# Predictions of a model fitted to DFT for materials that may not exist (not simulated directly)

Within ML-r²SCAN, the (111) surface of ZrCrGe (space group P4/nmm) is found to have a work function of 4.27 eV.

Within ML-r²SCAN, the (010) monoclinic Pd2InSi surface (space group P2_1/c, #14) is found to have a work function of 4.50 eV.

Within ML-r²SCAN+rVV10, the (11-22) trigonal Rb3Bi4O8 surface (space group P-3m1, #164) is found to have a work function of 3.42 eV.

the (10-11) rhombohedral YHf4S8 surface (space group R-3m, #166) was studied in ML-r²SCAN+D4, where its work function equals 4.09 eV.

the (110) cubic Li3YAu12 surface (space group Im-3m, #229) was studied in ML-r²SCAN, where its work function equals 4.43 eV.

Within ML-r²SCAN, the (02-21) rhombohedral La4MgIn2 surface (space group R-3m, #166) is found to have a work function of 3.03 eV.

the (001) orthorhombic TlPb2Te3 surface (space group Immm, #71) was studied in ML-r²SCAN+rVV10, where its work function equals 4.85 eV.

Within ML-r²SCAN, the (100) orthorhombic WCrP2 surface (space group Imm2, #44) is found to have a work function of 4.78 eV.

the (010) monoclinic Ho2TiNbB8 surface (space group P2/c, #13) was studied in ML-r²SCAN, where its work function equals 3.75 eV.

Within ML-r²SCAN+rVV10, the (100) surface of Nb5N2 (space group C2/c) is found to have a work function of 3.68 eV.

the (111) orthorhombic Mg2NbCu6Ni7 surface (space group Pmmm, #47) was studied in ML-r²SCAN, where its work function equals 4.44 eV.

The (105) surface of La6Co2Ge (space group Immm) was studied in ML-r²SCAN, where its work function equals 2.74 eV.